Estimates, from a fitted model

Columns: ML-estimated room-temperature thermal conductivity [W m⁻¹ K⁻¹]; ML-estimated volume modulus [gigapascals]; ML-estimated volume per atom [Å³]; ML-estimated Debye temperature Θ_D [kelvins]
KBaBi 1.07, 21.6, 43.6, 150
CdSiSb₂ 4.68, 56, 29.2, 220
K2HfTeO6 6.1, 151, 13.04, 550
W2H6Se3O12 1.61, 31.1, 11.93, 260
CaBiSe2 1.81, 46.0, 28.0, 200
Ag₃NbTe₄ 1.06, 20.6, 30.9, 140
I4₁/a La₀.₃₅Yb₀.₆₅LiF₄ 2.60, 75, 12.25, 370
P3̄1c Mg₃Si₂Te₆ 1.89, 31.0, 29.1, 190